| Formula | Symmetry | System | Theory | Remark | Result |
|---|---|---|---|---|---|
| BaₓPb₁₋ₓSnO₃ (x = 0.5)–PbHfₓSn₁₋ₓO₃ (x = 0.5) heterointerface (substrate: PbZr₀.₂₅Sn₀.₇₅O₃(001)) | - | - | an ML model of a dielectric-dependent hybrid + spin-orbit coupling | this method failed a lab check | valence band step from PbHf₀.₅Sn₀.₅O₃ to Ba₀.₅Pb₀.₅SnO₃ -0.69 eV |
| tetragonal magnesium zinc sulfide (MgZn₄S₅) | No. 82 | (120) surface | ML-r2SCAN meta-GGA | - | ionization potential (IP) 6.41 eV |
| orthorhombic CH₄KN₃ | No. 62 | - | ML-r2SCAN+rVV10 | - | effective mass (holes) 3.08 mₑ |
| La2CdO4 | C2/m | (10-2) surface, from the bulk band edges | ML-HSE06 hybrid DFT | - | ionization potential (IP) 5.88 eV |
| P63/m Nb3S4(10-10) on P4/nmm Ba2OTe(001) | - | - | ML-r2SCAN+rVV10 with HSE06 band edges | this method failed a lab check | electron Schottky barrier 0.63 eV |
| Ir₃Nb gate electrode on amorphous HfSiO₄ | - | - | ML-r2SCAN meta-GGA | a learned potential made the glass; this method failed a lab check | effective gate work function φ_m,eff 4.70 eV |
| Cd/ZnO (0001̄) Schottky junction | - | - | ML-r2SCAN with HSE06 band edges | this method failed a lab check | electron Schottky barrier 0.74 eV |
| amorphous 50.3TiO₂-30.2SiO₂-11.7La₂O₃-7.8SrO (mol%) | - | - | ML-r2SCAN meta-GGA | a learned potential made the glass | estimated E_gap (incl. tail states) 3.29 eV |
| tetragonal ZrSiO₄ (110) contacted by cubic Rh (110) | - | - | ML-r2SCAN+rVV10 with HSE06 band edges | this method failed a lab check | electron Schottky barrier 2.27 eV |
| amorphous Ga56Mg44 oxynitride with 30% N | - | - | ML-r2SCAN meta-GGA | a learned potential made the glass | formation energy E_f -1.91 eV atom⁻¹ |
| hexagonal iron vanadium fluoride (Fe₂VF₆) | No. 186 | - | ML-r2SCAN+U | - | shear modulus 27.2 GPa |
| hexagonal Ca₅P₃O₁₂F (112̄0) with a tetragonal AuI (001) overlayer | - | - | ML-r2SCAN+rVV10 with HSE06 band edges | - | valence band step from Ca₅P₃O₁₂F to AuI 2.19 eV |
| Sr5W3O12F | P-6 | - | ML-r2SCAN+U | - | electron effective mass 3.3 mₑ |
| β-(InₓGa₁₋ₓ)₂O₃ (x = 0.125)–β-(InₓGa₁₋ₓ)₂O₃ (x = 0.25) heterointerface (substrate: β-Ga₂O₃(010)) | - | - | an ML model of a dielectric-dependent hybrid + spin-orbit coupling | this method failed a lab check | conduction band step from β-In₀.₂₅Ga₁.₇₅O₃ to β-In₀.₅Ga₁.₅O₃ -0.27 eV |
| tetragonal caesium perbromate | No. 141 | - | ML-DFT (PBEsol) | - | E_f -0.46 eV atom⁻¹ |
| tetragonal NbBO₄ (100) with an orthorhombic GeSe (100) overlayer | - | - | ML-r2SCAN+rVV10 with HSE06 band edges | - | valence band step from NbBO₄ to GeSe 3.66 eV |
| 1L-antimonene on a Sc (101̄0) electrode | - | - | ML-r2SCAN+rVV10 with HSE06 band edges | this method failed a lab check | electron Schottky barrier 1.27 eV |
| tetragonal cadmium zinc selenide (CdZnSe₂) | No. 122 | Mn incorporated on the Zn sublattice (MnZn) | ML-r2SCAN+rVV10 with HSE06 band edges | further charges may be stable | (0/−) CTL above the VBM 2.49 eV |
| InAs₁₋ₓPₓ (x = 0.25)–InₓGa₁₋ₓP (x = 0.875) heterointerface (substrate: InP(001)) | - | - | ML-HSE06 + spin-orbit coupling | this method failed a lab check | conduction band step from InAs₀.₇₅P₀.₂₅ to In₀.₈₇₅Ga₀.₁₂₅P 0.37 eV |
| orthorhombic La-Ag-Al compound La₂Ag₄Al₅ | No. 71 | - | ML-r2SCAN meta-GGA | - | bare plasma frequency ω_pl 3.50 eV |
| amorphous Si76Ta24 oxide | - | - | ML-r2SCAN meta-GGA | a learned potential made the glass | formation energy E_f -2.93 eV atom⁻¹ |
| As2NiIn6 | Amm2 | - | ML-r2SCAN+rVV10 | - | E_f -0.15 eV atom⁻¹ |
| monolayer WSSe (Se side down) on Os(10-10) | - | - | ML-r2SCAN+rVV10 | - | work of separation without relaxation 1.35 J m⁻² |
| Tm2MgS4 | Fd-3m | - | ML-r2SCAN and r2SCAN+rVV10 | - | static relative permittivity 11.5 |
| monoclinic SnCs₄GeF₈ | No. 14 | - | ML-HSE06 hybrid DFT | - | estimated band-gap energy 4.74 eV |
| monoclinic cesium rubidium indium sulfide (CsRbIn₂S₄) | No. 15 | Ca incorporated on the Cs sublattice (CaCs), at the allowed chemical potentials that minimize its formation energy | ML-r2SCAN with HSE06 band edges | further charges may be stable | ΔH_f (E_F = E_VBM + E_g/2) 0.73 eV |
| β-(AlₓGa₁₋ₓ)₂O₃ (x = 0.375)–β-(InₓGa₁₋ₓ)₂O₃ (x = 0.125) heterointerface (substrate: β-Al₀.₂₅Ga₁.₇₅O₃(2̄01)) | - | - | an ML model of a dielectric-dependent hybrid + spin-orbit coupling | this method failed a lab check | valence band step from β-In₀.₂₅Ga₁.₇₅O₃ to β-Al₀.₇₅Ga₁.₂₅O₃ -0.26 eV |
| tetragonal neodymium scandium antimonide (NdScSb) | No. 139 | - | ML-DFT (PBEsol) | - | electron-phonon resistivity at 300 K 58 μΩ-cm |
| triclinic SiOCl₂ | No. 2 | - | ML-HSE06 hybrid DFT | - | estimated band-gap energy 7.20 eV |
| LaV8ZnPt4 | Pbam | - | ML-r2SCAN meta-GGA | - | bulk elastic modulus 151 GPa |
| cubic BeSe (110) contacted by tetragonal Pt₃Ge (112) | - | - | ML-r2SCAN+rVV10 with HSE06 band edges | this method failed a lab check | electron Schottky barrier 1.96 eV |
| (110) monoclinic Ti₄Pb₂O₉F₂ surface | No. 12 | from the bulk band edges | ML-HSE06 hybrid DFT | - | ionization potential (IP) 7.09 eV |